Neural-network predictions for known or invented materials (not simulated directly)

formula & theory & remark & Young's modulus [GPa] \\
\hline
melt-quenched amorphous ZnO-Al$_2$O$_3$-Ta$_2$O$_5$ (molar ratio 88.3:6.7:5) & ML-r2SCAN+rVV10 & a learned potential made the glass & 96 \\
amorphous C53Zr47 at 2.471 g/cm³ & ML-r2SCAN+rVV10 & a learned potential made the glass & 195 \\
amorphous Hf42Si30Lu28 oxide & ML-r2SCAN+rVV10 & a learned potential made the glass & 111 \\
melt-quenched amorphous Te$_{54}$Ga$_{40}$Si$_6$ & ML-r2SCAN+rVV10 & a learned potential made the glass & 32 \\
amorphous As47Si16Te37 & ML-r2SCAN+rVV10 & a learned potential made the glass & 22 \\
melt-quenched amorphous ZrO$_2$-B$_2$O$_3$-ZnO (molar ratio 82.4:7:10.7) & ML-r2SCAN+rVV10 & a learned potential made the glass & 129 \\
melt-quenched amorphous Se$_{77}$S$_{15}$Si$_8$ & ML-r2SCAN+rVV10 & a learned potential made the glass & 11 \\
melt-quenched amorphous SiO$_2$-doped GeO$_2$ (6 mol% SiO$_2$) & ML-r2SCAN+rVV10 & a learned potential made the glass & 44 \\
melt-quenched amorphous HfO$_2$-Ga$_2$O$_3$-SnO$_2$ (molar ratio 60.7:19:20.2) & ML-r2SCAN+rVV10 & a learned potential made the glass & 136 \\
a-W$_{52}$Au$_{38}$Zr$_{10}$ & ML-r2SCAN & a learned potential made the glass; the modulus is about 15% above a fully relaxed glass's & 129 \\
melt-quenched amorphous SiO$_2$-Al$_2$O$_3$-GeO$_2$ (molar ratio 59.6:17:23.4) & ML-r2SCAN+rVV10 & a learned potential made the glass & 70 \\
melt-quenched amorphous SiO$_2$-GeO$_2$-B$_2$O$_3$-Y$_2$O$_3$ (molar ratio 63.7:26.4:5.5:4.4) & ML-r2SCAN+rVV10 & a learned potential made the glass & 57 \\
amorphous Ta42La29Al29 oxide & ML-r2SCAN+rVV10 & a learned potential made the glass & 96 \\
melt-quenched amorphous La$_2$O$_3$-doped Y$_2$O$_3$ (17 mol% La$_2$O$_3$) & ML-r2SCAN+rVV10 & a learned potential made the glass & 103 \\
amorphous Sb25Ge17Se58 & ML-r2SCAN+rVV10 & a learned potential made the glass & 19 \\
melt-quenched amorphous HfO$_2$-SiO$_2$-TeO$_2$ (33 mol% SiO$_2$ and 28 mol% TeO$_2$, balance HfO$_2$) & ML-r2SCAN+rVV10 & a learned potential made the glass & 74 \\
a-Ti$_{59}$B$_{24}$Co$_{17}$ & ML-r2SCAN & a learned potential made the glass; the modulus is about 15% above a fully relaxed glass's & 148 \\
amorphous Nb70Mo30 oxynitride with 36% N & ML-r2SCAN+rVV10 & a learned potential made the glass & 113 \\
amorphous Si56Zr22Y12Ta10 oxynitride with 47% N & ML-r2SCAN+rVV10 & a learned potential made the glass & 136 \\
melt-quenched amorphous Si$_{0.36}$C$_{0.44}$H$_{0.2}$ (density 2.293 g/cm³) & ML-r2SCAN+rVV10 & a learned potential made the glass & 186 \\
amorphous Ca34B27Mg27Ga12 oxide & ML-r2SCAN+rVV10 & a learned potential made the glass & 80 \\
melt-quenched amorphous Se$_{48}$Bi$_{39}$Te$_{13}$ & ML-r2SCAN+rVV10 & a learned potential made the glass & 24 \\
melt-quenched amorphous Ga$_{55}$Te$_{23}$Si$_{22}$ & ML-r2SCAN+rVV10 & a learned potential made the glass & 65 \\
melt-quenched amorphous Se$_{86}$As$_{10}$Mg$_4$ & ML-r2SCAN+rVV10 & a learned potential made the glass & 13 \\
amorphous Sb44Ga30Zr26 oxide & ML-r2SCAN+rVV10 & a learned potential made the glass & 108 \\
a-Mo$_{62}$Pt$_{33}$Al$_5$ & ML-r2SCAN & a learned potential made the glass; the modulus is about 15% above a fully relaxed glass's & 165 \\
melt-quenched amorphous Al$_{86}$Cr$_9$Te$_5$ (density 2.123 g/cm³) & ML-r2SCAN+rVV10 & a learned potential made the glass & 90 \\
amorphous La50Zr30Ta20 oxide & ML-r2SCAN+rVV10 & a learned potential made the glass & 97 \\
melt-quenched amorphous La$_2$O$_3$-SiO$_2$-HfO$_2$ (molar ratio 29.9:48.1:22.1) & ML-r2SCAN+rVV10 & a learned potential made the glass & 85 \\
melt-quenched amorphous SiO$_2$-GeO$_2$-B$_2$O$_3$ (molar ratio 64.9:28.7:6.4) & ML-r2SCAN+rVV10 & a learned potential made the glass & 54 \\
melt-quenched amorphous Hf$_{0.67}$Nb$_{0.28}$Si$_{0.05}$O$_{1.64}$N$_{0.34}$ & ML-r2SCAN+rVV10 & a learned potential made the glass & 139 \\
melt-quenched amorphous ZnO-SnO$_2$-SiO$_2$ (molar ratio 60:36:4) & ML-r2SCAN+rVV10 & a learned potential made the glass & 109 \\